Predictions of a model fitted to DFT for materials that may not exist (not first-principles results).

[ML-r²SCAN] RhLiRbF6 (space group P-4, tetragonal): mh = 23.0 m_0
[ML-r²SCAN] Cs2Sr5SnF20 (space group P3): mh = 23.1 m_0